Surrogate-model predictions:

We ran ML-HSE06 on an aluminum atom occupying a zirconium lattice site (Al_Zr) in zirconia (ZrO2) (Pca2_1) (remark: further charges may be stable) and found that its (0/−1) thermodynamic transition level below the conduction band edge is 4.45 eV. We ran ML-r2SCAN on CaPdSb2Ga4 (P-3m1) and found that its ρλ figure of merit along the worst transport axis is 64 ×10⁻¹⁶ Ω m².